Estimates, from a fitted model

# ML-estimated highest Raman-active frequency [meV]; ML-estimated melting point T_m [K]
TbO3Br3, 93, 824
AgSi (silver silicide), 45, 952
SSiAs, 67, 959
In2BaSi3O10, 130, 1861
C2/c Li2CS3, 150, 698
Na2MnC2, 160, 1129
PdMnO2 (palladium manganese oxide), 80, 1769
P42/mnm Li2SnF6, 77, 1001
NSr2Pb3, 37, 1056
HgH2O2, 380, 556
Se2O, 72, 503
intermetallic CeCd0.12Zn0.68Bi2, 20, 1227
ordered Ga0.125In0.875Sb, 25, 805
Cr0.1Re0.9O2 (chromium rhenium oxide) (#136), 100, 1812
Ba2CuMoO6 (barium copper molybdenum oxide), 99, 1801
Ce3CdN (cerium cadmium nitride), 37, 1454
intermetallic Fe3Mo, 35, 1656
NiNb2Se6 (nickel niobium selenide), 38, 1420
K3PO4, 130, 1310
CsCo0.98Cd0.02O2 (cesium cobalt cadmium oxide), 88, 1366
MgZn2TeO6, 91, 1702
ScTe2 (scandium telluride), 26, 1555
SmFO, 58, 2456
CaMn2TeO6, 87, 1778